Estimates, from a fitted model

For each compound: ML-estimated ionization energy [electron volts]; ML-estimated band gap [eV]; ML-estimated electronic dielectric constant; ML-estimated coefficient of thermal conductivity [W/mK]
Li₀.₅₄O₀.₀₆Sn₂As₂, 4.77, 0.73, 15, 2.86
Re₃Se₇F₇, 6.16, 1.4, 5.5, 1.90